Rough figures, taken from calculations and perturbed at random.

When a F–vacancy defect pair (F_O–V_Zr) in ordered Hf0.5Zr0.5O2 (Pc, modeled as an ordered alloy) (remark: F_O–v_Zr can rearrange into a lower defect; v_Zr can rearrange into a lower defect) is treated with approximate HSE06, the binding energy (positive means attraction) for E_F = E_v + E_g/2 is about 2.1 eV.
Within the approximate r²SCAN approximation, the binding energy (positive means attraction) for (V_O–H_i)^{•••} from V_O^{••} + H_i^{•} for a vacancy–H defect pair (V_O–H_i) in rhombohedral LaAlO3 (R-3c) takes the value -0.58 eV.
Here the binding energy (positive means attraction) for (C_S–O_S)^{×} from C_S^{×} + O_S^{×} for C on S's site next to O on S's site in 2H-MoS2 (P63/mmc) (remark: C_S–O_S(0) has its parts in two layers) is given by approximate HSE06 as 0.1 eV.
The entry for a N–vacancy defect pair (N_O–V_Ga) in Ga1 In1 O4 Zn1 (P2/m, modeled as an ordered alloy) (remark: the host may rearrange around N_O–v_Ga(+2); the host may rearrange around N_O(+2); the host may rearrange around v_Ga(0); v_Ga can rearrange into a lower defect) records the approximate HSE06 binding energy (positive means attraction) for (N_O–V_Ga)^{••} from N_O^{••} + V_Ga^{×} as about 6.2 eV.
The table lists the approximate PBE0 binding energy (positive means attraction) for (Li_Zn–N_O)^{••••••} from Li_Zn^{•} + N_O^{•••••} for Li on Zn's site next to N on O's site in InGaZnO4 (P2/m, an ordered alloy) (remark: the host may rearrange around Li_Zn–N_O(+6); Li_Zn–N_O(+6) may not be converged; N_O(+5) may not be converged) as 1.39 eV.
Within approximate HSE06, the binding energy (positive means attraction) for (C_Si–Ge_Si)′′ from C_Si′′ + Ge_Si^{×} for C on Si's site next to Ge on Si's site in β-Si3N4 (P63/m) comes to about 0.37 eV.
The approximate HSE06 prediction for the binding energy (positive means attraction) for E_F = E_v + E_g/2 of Ta on Mo's site next to a vacancy of Mo in 2H-MoS2 (P63/mmc) is -0.42 eV.
Within the approximate HSE06 approximation, the binding energy (positive means attraction) for n-type limit, E_F = E_c for a P–H defect pair (P_Ge–H_i) in alpha-quartz GeO2 (remark: the host may rearrange around P_Ge–H_i(0); the host may rearrange around P_Ge(-1); the host may rearrange around H_i(-1)) takes the value about 1.08 eV.
Next is an Al–C defect pair (Al_Si–C_i) in 4H-SiC, where approximate r²SCAN puts the binding energy (positive means attraction) for (Al_Si–C_i)^{×} from Al_Si′ + C_i^{•} at about 0.44 eV.
The entry for a H–H defect pair (H_i–H_i) in tetragonal GeO2 records the approximate r²SCAN binding energy (positive means attraction) for (H_i–H_i)^{••} from H_i^{•} + H_i^{•} as -0.93 eV.
